formula & symmetry & system & functional & formation enthalpy [eV] \\
\hline
Y8V5As9S11 & Cmmm & neutral As vacancy, As-rich & ML-r²SCAN & 0.98 \\
tetragonal O$_7$Sn$_2$Sr$_3$ & I4/mmm, No. 139 & neutral strontium vacancy defect (VSr), Sr-rich chemical potentials & ML-r²SCAN & 9.16 \\
triclinic Al$_2$CIr$_2$Ti$_4$ & P$\bar{1}$, No. 2 & neutral titanium vacancy defect (VTi), Ti-rich chemical potentials & ML-r²SCAN & 3.24 \\
orthorhombic C$_4$Hf$_{12}$Mg$_3$N$_{12}$Y & Fmm2, No. 42 & neutral nitrogen vacancy defect (VN), N-rich chemical potentials & ML-r²SCAN & 3.97 \\